ML estimates for possibly hypothetical materials (not calculations)

With ML-r2SCAN+rVV10, we obtain for a-Hf0.54Al0.27Zr0.19O1.86 (remark: a learned potential made the glass) a density of 7.37 g/cm^3.

Calculations on amorphous silicon hafnium aluminum oxynitride (Hf/(Si+Hf+Al) = 0.36, Al/(Si+Hf+Al) = 0.23, N/(N+O) = 0.24) with ML-r2SCAN+rVV10 (remark: a learned potential made the glass) yield a density of 5.46 g/cm^3.

Calculations on amorphous Si26Te65Se9 with ML-r2SCAN+rVV10 (remark: a learned potential made the glass) yield a density of 4.52 g/cm^3.

With ML-r2SCAN+rVV10, we obtain for amorphous Si68La27Ca5 oxynitride with 20% N (remark: a learned potential made the glass) a density of 3.85 g/cm^3.

Calculations on a-Te0.83Ge0.09S0.08 with ML-r2SCAN+rVV10 (remark: a learned potential made the glass) yield a density of 5.41 g/cm^3.

With ML-r2SCAN+rVV10, we obtain for a-Al0.61Ca0.39O1.31 (remark: a learned potential made the glass) a density of 2.94 g/cm^3.

Calculations on amorphous Zr18S42Se22Te18 with ML-r2SCAN+rVV10 (remark: a learned potential made the glass) yield a density of 4.19 g/cm^3.

Calculations on a-Al0.88Y0.08Hf0.04O1.52 with ML-r2SCAN+rVV10 (remark: a learned potential made the glass) yield a density of 3.71 g/cm^3.